These calculated values have been blurred a little, so none is exact.

Entry for an O vacancy paired with Sn substituting for Si in low quartz (silicon(IV) oxide) (remark: Sn_Si–v_O(+2) may not be converged): approximate hybrid DFT (HSE06) metastable trap depth Ec − Et (2+/+) = 6.13 eV.
The approximate hybrid DFT (HSE06) functional places the metastable trap depth Ec − Et (−/2−) for B on Si's site next to Sn on Si's site in alpha-quartz SiO2 (P3221) at about -0.06 eV.
Checked the approximate hybrid DFT (HSE06) metastable trap depth Ec − Et (5+/4+) for S substituting for O paired with N substituting for O in monoclinic hafnium dioxide (remark: N_O–S_O(+5) may not be converged; a level of N_O–S_O may be missing) and got 4.01 eV.
Property: metastable trap depth Ec − Et (+/0); system: Sn substituting for Ga paired with O substituting for N in GaN (gallium mononitride); approximate hybrid DFT (HSE06) value: about 0.84 eV.
With exchange and correlation described by approximate hybrid DFT (HSE06), the metastable trap depth Ec − Et (−/2−) for an interstitial F atom paired with Ba substituting for Hf in monoclinic hafnium dioxide (No. 14) (remark: Ba_Hf–F_i can rearrange into a lower defect) is 3.22 eV.
Question: For an interstitial O atom paired with O substituting for N in β-trisilicon tetranitride, what is the metastable trap depth Ec − Et (2−/3−) in approximate hybrid DFT (HSE06)? Answer: 1.66 eV.
The table lists the approximate hybrid DFT (HSE06) metastable trap depth Ec − Et (+/0) for a P vacancy paired with Cd substituting for In in InP (indium monophosphide) as 1.39 eV.
Applied to an interstitial H atom paired with a Zr vacancy in zircon-type ZrSiO4, approximate hybrid DFT (HSE06) gives the metastable trap depth Ec − Et (−/2−) as about 3.9 eV.
For F substituting for O paired with F substituting for O in zircon-type hafnium(IV) silicate (remark: F_O–F_O(0) has rearranged away from the named sites; the host may rearrange around F_O–F_O(0)), the approximate hybrid DFT (HSE06) metastable trap depth Ec − Et (0/−) is 0.16 eV.
We consider Si substituting for Zr paired with Ge substituting for Zr in monoclinic zirconium oxide (No. 14), for which the approximate hybrid DFT (HSE06) metastable trap depth Ec − Et (−/2−) is about 1.76 eV.
For an O vacancy paired with an O vacancy in ZnO (zinc monoxide), approximate hybrid DFT (HSE06) gives the metastable trap depth Ec − Et (+/0) as 0.79 eV.
Note on a native O interstitial paired with Ta substituting for Hf in HfZrO4 (hafnium zirconate) (No. 7, an ordered alloy) (remark: the host may rearrange around Ta_Hf–O_i(0)): metastable trap depth Ec − Et (+/0) with approximate hybrid DFT (HSE06) is about 3.20 eV.
When Mg substituting for B paired with C substituting for B in h-boron nitride (No. 194) is treated with approximate hybrid DFT (HSE06), the metastable trap depth Ec − Et (0/−) is about 0.8 eV.
Approximate hybrid DFT (HSE06) | Ga substituting for Sn paired with Al substituting for Sn in rutile tin(IV) oxide (remark: the host may rearrange around Al_Sn–Ga_Sn(0)) | metastable trap depth Ec − Et (0/−) | 2.35 eV
